These calculated values have been blurred a little, so none is exact.

Note on As on Si's site next to a vacancy of Si in diamond cubic Si (Fd-3m): trap level Et − Ev (0/1-) with approximate r²SCAN is about 0.34 eV.
If you need the trap level Et − Ev (0/1-) for a defect pair of a substitutional Sr impurity at the Hf site and a substitutional Al impurity at the Zr site (Sr_Hf–Al_Zr) in HZO (HfZrO4) (Pc, an ordered alloy) (remark: the host may rearrange around Al_Zr–Sr_Hf(0); the host may rearrange around Al_Zr–Sr_Hf(-1)), approximate r²SCAN gives about 0.4 eV.
The approximate r²SCAN number for the trap level Et − Ev (0/2-) of a defect pair of a substitutional Al impurity at the Si site and a substitutional Al impurity at the Si site (Al_Si–Al_Si) in hafnium silicate (HfSiO4) (I4_1/amd) is about 0.0 eV.
Result for a defect pair of a substitutional W impurity at the Hf site and a substitutional Al impurity at the Hf site (W_Hf–Al_Hf) in HZO (HfZrO4) (Pc, an ordered alloy), approximate PBE0 level, trap level Et − Ev (1+/0): about 3.31 eV.
Applied to C on Si's site next to S on O's site in alpha-quartz SiO2 (P3221) (remark: C_Si–S_O can rearrange into a lower defect), approximate r²SCAN gives the trap level Et − Ev (0/1-) as 6.34 eV.
What does approximate PBE0 give for the trap level Et − Ev (1+/0) of a defect pair of a Zr vacancy defect and a substitutional Ta impurity at the Hf site (Vac_Zr–Ta_Hf) in HZO (HfZrO4) (Pc, an ordered alloy) (remark: Ta_Hf–v_Zr(+1) can rearrange into a lower defect; the host may rearrange around Ta_Hf–v_Zr(+1); the host may rearrange around Ta_Hf–v_Zr(0); Ta_Hf–v_Zr can rearrange into a lower defect)? 1.2 eV.
For a defect pair of a substitutional Si impurity at the Y site and a substitutional F impurity at the O site (Si_Y–F_O) in cubic yttria (Ia-3), the approximate r²SCAN trap level Et − Ev (0/1-) is about 4.1 eV.
When O on N's site next to a vacancy of N in wurtzite AlN (P63mc) is treated with approximate HSE06, the trap level Et − Ev (2+/1+) is 3.15 eV.
With the approximate r²SCAN functional, the trap level Et − Ev (0/1-) for a vacancy of Si next to interstitial F in 4H-SiC (P63mc) (remark: v_Si–F_i can rearrange into a lower defect) works out to about 1.40 eV.
If approximate PBE0 is used for a defect pair of the O self-interstitial and a substitutional C impurity at the Al site (O_i–C_Al) in alpha-aluminum oxide (remark: some electrons of C_Al–O_i(-5) may be the host's own; C_Al–O_i(-5) may not be converged), the resulting trap level Et − Ev (3-/5-) is about 7.61 eV.
The approximate r²SCAN number for the trap level Et − Ev (1+/0) of N on B's site in h-BN (P63/mmc) is about 1.55 eV.
Note on a defect pair of a substitutional P impurity at the Ge site and a substitutional F impurity at the O site (P_Ge–F_O) in α-quartz germania (P3_121) (remark: F_O–P_Ge(0) has rearranged away from the named sites): trap level Et − Ev (2+/0) with approximate r²SCAN is 2.6 eV.
